Machine-learning estimates, not calculations

| compound | case | method | remark | transition level above valence band (-1/-2) [eV] |
|---|---|---|---|---|
| 4H-SiC | one Mg atom in place of a host Si atom next to one Cd atom in place of a host C atom | ML-predicted HSE06 | shallow levels aren't counted | 2.04 |